# Estimates from a network trained on simulations

ML-r2SCAN meta-GGA predicts that TiNi5Al2 in I4/mmm has a transverse sound velocity of 3.57 km s⁻¹.